These calculated values have been blurred a little, so none is exact.

In the approximate r2SCAN+rVV10 with HSE06 band edges description of the Ag(111)–BaO-ended BaTiO3(001) interface, the n-type Schottky barrier height is about 1.66 eV.
In the case of Pd(111)/V2O5(001) (remark: this method failed a lab check: a barrier's change between two metals on one substrate), the n-type Schottky barrier height from approximate r2SCAN+rVV10 with HSE06 band edges is about 0.6 eV.
[approximate r2SCAN+rVV10 with HSE06 band edges] The n-type Schottky barrier height for TaNi2(001)/ThOTe(001) (remark: this method failed a lab check: a barrier's change between two metals on one substrate) is about -0.56 eV.
The approximate r2SCAN with hybrid band edges data give the conduction band discontinuity (Ba0.7Ta0.3O1.45 minus 4H-SiC) for an a-Ba0.7Ta0.3O1.45 gate dielectric on 4H-SiC (remark: a learned potential made the glass; this method failed a lab check: barrier for electrons) as 0.10 eV.
We report the approximate r2SCAN with HSE06 band edges n-type Schottky barrier height for the Pt3Zn/Ge(001) interface (remark: this method failed its lab check) as about 0.56 eV.
The approximate r2SCAN with hybrid band edges prediction for the conduction band discontinuity (B0.6Hf0.4O1.7 minus GaN) of amorphous B0.6Hf0.4O1.7 on GaN (remark: a learned potential made the glass; this method failed a lab check: barrier for electrons) is about 2.90 eV.
If you need the n-type Schottky barrier height for Ni2Si(100)/SrZnF4(112) (remark: this method failed a lab check: a barrier's change between two metals on one substrate), approximate r2SCAN+rVV10 with HSE06 band edges gives 2.2 eV.
In the approximate r2SCAN with HSE06 band edges description of the YPt2/Si(110) interface (remark: this method failed its lab check), the n-type Schottky barrier height is about -0.18 eV.
The table lists the approximate r2SCAN+rVV10 with HSE06 band edges n-type Schottky barrier height for NbP(001)/YF3(010) (remark: this method failed a lab check: a barrier's change between two metals on one substrate) as 3.52 eV.
Within the approximate r2SCAN+rVV10 with HSE06 band edges approximation, the n-type Schottky barrier height for Nb(111)/cubic HfO2(111) (remark: this method failed a lab check: a barrier's change between two metals on one substrate) takes the value 1.47 eV.
In this work, the n-type Schottky barrier height for Hf2Ge(101)/BaMg2Bi2(0001) (remark: this method failed a lab check: a barrier's change between two metals on one substrate) at the approximate r2SCAN+rVV10 with HSE06 band edges level is 0.70 eV.
For RuO2(110)/SnF3(100) (remark: this method failed a lab check: a barrier's change between two metals on one substrate), we find the approximate r2SCAN+rVV10 with HSE06 band edges n-type Schottky barrier height to be 2.47 eV.
The approximate r2SCAN+rVV10 with HSE06 band edges data give the n-type Schottky barrier height for Bi(0001) on PbF2(111) (fluorite structure) as about 2.29 eV.
Within approximate r2SCAN with HSE06 band edges, the n-type Schottky barrier height for the YZn12/SiGe(110) interface (remark: this method failed its lab check) comes to 0.77 eV.
Going by approximate r2SCAN with HSE06 band edges, the n-type Schottky barrier height for the Hf/InP(110) interface (remark: this method failed a lab check: a barrier's change between two contacts on one III–V crystal; this method failed a lab check: a barrier's change between two nitrides or other such compounds on Si or Ge) should be about 0.2 eV.
Checked the approximate r2SCAN+rVV10 with HSE06 band edges n-type Schottky barrier height for the Ag(111)–Y2Si2O7(110) interface and got 3.08 eV.
For reference, the approximate r2SCAN+rVV10 with HSE06 band edges n-type Schottky barrier height for PrMg(110)/CrN(100) (remark: this method failed a lab check: a barrier's change between two metals on one substrate; 4f levels left out) is about 0.63 eV.
The approximate r2SCAN with HSE06 band edges n-type Schottky barrier height for PtGa2 on Ge(111) (remark: this method failed its lab check) is about 0.27 eV.
